C8H34Al2N6O16V4 (P-1, No. 2) / ML-r²SCAN+rVV10 / effective mass (holes): 21.3 m_0